Rough figures, taken from calculations and perturbed at random.

This section concerns B on Mg's site next to a vacancy of O in MgO (Fm-3m) (remark: B_Mg–v_O can rearrange into a lower defect), whose transition level above valence band (0/-1) in approximate r²SCAN is 4.54 eV.
The transition level above valence band (+3/+2) for As on Ga's site next to Si on Ga's site in zinc-blende GaAs (F-43m), according to approximate HSE, is about 0.8 eV.
Approximate r²SCAN transition level above valence band (+2/0) for Sb on Sn's site next to Ta on Sn's site in rutile SnO2 (P42/mnm) (remark: at or just beyond a band edge in HSE06): about 1.75 eV.
What does approximate r²SCAN give for the transition level above valence band (0/-1) of the Zn-B pair (Zn<sub>Si</sub>–B<sub>Si</sub>) in c-Si? about 0.1 eV.
Evaluating the transition level above valence band (0/-1) for the vacancy-Cd pair (V<sub>P</sub>–Cd<sub>In</sub>) in zinc blende InP (F-43m) (remark: at or just beyond a band edge in HSE06) with approximate HSE gives about 1.6 eV.
The value we adopt for the approximate r²SCAN transition level above valence band (0/-1) of the W-S pair (W<sub>Hf</sub>–S<sub>O</sub>) in monoclinic HfO<sub>2</sub> (remark: a level of S_O–W_Hf may be missing) is about 3.72 eV.
In the case of the Hf-F pair (Hf<sub>Y</sub>–F<sub>O</sub>) in cubic Y<sub>2</sub>O<sub>3</sub> (Ia-3), the transition level above valence band (0/-1) from approximate r²SCAN is about 4.30 eV.
Approximate PBE0 transition level above valence band (+1/-1) for the Sn-F pair (Sn<sub>Hf</sub>–F<sub>O</sub>) in monoclinic HfO<sub>2</sub>: 4.49 eV.
The transition level above valence band (+3/+2) for the Si-Si pair (Si<sub>In</sub>–Si<sub>In</sub>) in bixbyite In<sub>2</sub>O<sub>3</sub> (Ia-3), according to approximate PBE0, is about 0.36 eV.
Evaluating the transition level above valence band (+2/+1) for the Si-Sc pair (Si<sub>Hf</sub>–Sc<sub>Hf</sub>) in HfO<sub>2</sub> (Pca2<sub>1</sub>) (remark: the host may rearrange around Sc_Hf–Si_Hf(+1); the host may rearrange around Sc_Hf–Si_Hf(+2)) with approximate PBE0 gives about 0.77 eV.
For reference, the approximate r²SCAN transition level above valence band (+3/+2) for the W-Si pair (W<sub>Hf</sub>–Si<sub>Hf</sub>) in HfZrO<sub>4</sub> (Pc, alloy with ordered site occupancy) is about -0.32 eV.
